Predictions of a model fitted to DFT for real and hypothetical materials (not simulated directly)

ML-r2SCAN on a learned potential's paths run on CaAg2Te2 in I41/amd, Ag migration by the interstitial mechanism, charge: 1, path: the easiest finished: activation barrier for hopping = 0.1 eV
ML-r2SCAN on a learned potential's paths run on La₃InPd in Fm3̄m, interstitial lanthanum (Laᵢ) diffusion, path: the easiest finished: activation barrier for hopping = 0.3 eV
ML-HSE06 on a learned potential's paths run on Rb₂WO₂F₄ in P1̄, rubidium vacancy migration, ion charge: 2, path: the easiest finished: activation barrier for hopping = 0.5 eV
ML-r2SCAN on a learned potential's paths run on cadmium(II) selenide in P6₃mc, interstitial selenium (Seᵢ) diffusion, path: the easiest finished: activation barrier for hopping = 0.3 eV
ML-r2SCAN+U on a learned potential's paths run on Ra4Mn3O10 in Cmce, Ra migration by the vacancy mechanism, charge: 2, path: the easiest finished: activation barrier for hopping = 1.9 eV
ML-r2SCAN on a learned potential's paths run on Ni₂Ru₃Pt₂Au₃ in I4/mmm, gold vacancy migration, path: the easiest finished: activation barrier for hopping = 0.7 eV
ML-r2SCAN+rVV10 on a learned potential's paths run on cobalt monotelluride in P6₃mc, interstitial cobalt (Coᵢ) diffusion, ion charge: 2, path: the easiest finished: activation barrier for hopping = 0.5 eV
ML-r2SCAN on a learned potential's paths run on Ba₃B₃NbSi₂O₁₄ in P321, interstitial barium (Baᵢ) diffusion, ion charge: 2, path: the easiest finished: activation barrier for hopping = 0.9 eV
ML-r2SCAN on a learned potential's paths run on strontium monogermanide in Cmcm, strontium vacancy migration, path: the easiest finished: activation barrier for hopping = 1.0 eV
ML-r2SCAN on a learned potential's paths run on Np₉Mo₄S in P6₃/mmc, sulfur vacancy migration, path: the easiest finished: activation barrier for hopping = 3.1 eV
ML-HSE06 on a learned potential's paths run on BaSrY₂S₅ in P2₁/m, interstitial yttrium (Yᵢ) diffusion, ion charge: 1, path: the easiest finished: activation barrier for hopping = 1.5 eV
ML-HSE06 on a learned potential's paths run on BaY₂ZrS₆ in Pmmm, interstitial barium (Baᵢ) diffusion, ion charge: 1, path: the easiest finished: activation barrier for hopping = 1.2 eV
ML-r2SCAN on a learned potential's paths run on Ti3C2H in P1, C migration by the vacancy mechanism, path: the easiest finished: activation barrier for hopping = 3.6 eV
ML-r2SCAN on a learned potential's paths run on Mn₂Zn in Pc, manganese vacancy migration, path: the easiest finished: activation barrier for hopping = 0.7 eV
ML-HSE06 on a learned potential's paths run on ScGaO₃ in Pnma, scandium vacancy migration, ion charge: 3, path: the easiest finished: activation barrier for hopping = 2.8 eV
ML-HSE06 on a learned potential's paths run on LiMg₄RhF₁₂ in I4₁md, rhodium vacancy migration, ion charge: 2, path: the easiest finished: activation barrier for hopping = 2.4 eV
ML-r2SCAN on a learned potential's paths run on MgSc₄ in Pnma, interstitial magnesium (Mgᵢ) diffusion, path: the easiest finished: activation barrier for hopping = 0.3 eV
ML-r2SCAN on a learned potential's paths run on Bi₄As₆Ru₄Pt₃ in P3̄m1, bismuth vacancy migration, path: the easiest finished: activation barrier for hopping = 1.8 eV
ML-HSE06 on a learned potential's paths run on cobalt mononitride in Fm3̄m, cobalt vacancy migration, ion charge: 3, path: the easiest finished: activation barrier for hopping = 2.1 eV
ML-HSE06 on a learned potential's paths run on K₂AuSb in Cmcm, potassium vacancy migration, ion charge: 1, path: the easiest finished: activation barrier for hopping = 0.2 eV
ML-r2SCAN+rVV10 on a learned potential's paths run on Si5Se6 in F-43m, Se migration by the interstitial mechanism, path: the easiest finished: activation barrier for hopping = 0.7 eV
ML-r2SCAN on a learned potential's paths run on ScIr₃ in P6₃/mmc, iridium vacancy migration, path: the easiest finished: activation barrier for hopping = 2.1 eV
ML-HSE06 on a learned potential's paths run on Pr(HF)(BF4)2F in P21/m, H migration by the interstitial mechanism, charge: 1, path: the easiest finished: activation barrier for hopping = 0.2 eV
ML-HSE06 on a learned potential's paths run on Cs₂Ir₃Sb₃ in P6₃/mcm, cesium vacancy migration, ion charge: 2, path: the easiest finished: activation barrier for hopping = 0.7 eV